Crystal	Theory	Remark	Valence band step from Al$_{0.6875}$Ga$_{0.3125}$As to Al$_{0.5625}$Ga$_{0.4375}$As$_{0.3125}$P$_{0.6875}$ [eV]
Al$_{0.5625}$Ga$_{0.4375}$As$_{0.3125}$P$_{0.6875}$/Al$_x$Ga$_{1-x}$As (x = 0.6875) on GaAs$_{0.5}$P$_{0.5}$(110)	ML-HSE06 + spin-orbit coupling	this method failed a lab check	-0.38